amorphous In9Si78P13 | ML-r2SCAN+rVV10 (remark: a learned potential made the glass) | average bond distance: 2.451 Å